# Learned estimates of DFT results for materials that may not exist (not calculations)

[ML-DFT (r2SCAN)] B2Ga2O7Sr(110) slab [Cmcm, orthorhombic], from the bulk band edges: IP = 7.11 eV
[ML-hybrid DFT (HSE06)] Ca2O8Ti3(111) slab [Cmmm, orthorhombic], from the bulk band edges: IP = 7.02 eV
[ML-DFT (r2SCAN)] Ca2F19SbY4(0001) slab [P6_3/mmc, hexagonal], from the bulk band edges: IP = 7.23 eV
[ML-r²SCAN+U] F6In2MoNa(100) slab [P2_1, monoclinic], from the bulk band edges: IP = 5.26 eV
[ML-r²SCAN+U] HfO6TaV(100) slab [P4_2nm, tetragonal], from the bulk band edges: IP = 6.44 eV
[ML-DFT (r2SCAN)] V2ZnPO6 [P-1], (011) surface, from the bulk band edges: IP = 4.36 eV
[ML-hybrid DFT (HSE06)] NiTeF6 [R-3], (01-12) surface, from the bulk band edges: IP = 8.27 eV
[ML-r²SCAN+U] CaCoF7Hg(100) slab [Pnma, orthorhombic], from the bulk band edges: IP = 8.60 eV
[ML-DFT (r2SCAN)] CaCd2O3 [Cmc21], (150) surface, from the bulk band edges: IP = 5.11 eV
[ML-hybrid DFT (HSE06)] B2O4Rb2(010) slab [Pbam, orthorhombic], from the bulk band edges: IP = 5.77 eV
[ML-r²SCAN+U] Cr4Fe3Mo2O18Sr3(40-41) slab [P-6m2, hexagonal], from the bulk band edges: IP = 4.69 eV
[ML-r²SCAN+U] HfO4W(010) slab [C2/m, monoclinic], from the bulk band edges: IP = 5.60 eV
[ML-DFT (r2SCAN)] InNRuS2(011) slab [Pbcm, orthorhombic], from the bulk band edges: IP = 5.19 eV
[ML-hybrid DFT (HSE06)] CsLuS2(0001) slab [R-3m, rhombohedral], from the bulk band edges: IP = 2.02 eV
[ML-r²SCAN+rVV10] Cs2HfCd4Pb3S10 [Fddd], (131) surface, from the bulk band edges: IP = 5.07 eV
[ML-r²SCAN+rVV10] Zr2SnSe6 [P21/c], (100) surface, from the bulk band edges: IP = 5.74 eV